According to ML-r²SCAN+rVV10, the Al(110)–α-In2Se3 monolayer (octahedral In down) interface has a unrelaxed work of separation of 1.7 J/m².

According to ML-r²SCAN+rVV10, the Mo(110)–Sb2Te3 monolayer interface has a unrelaxed work of separation of 2.9 J/m².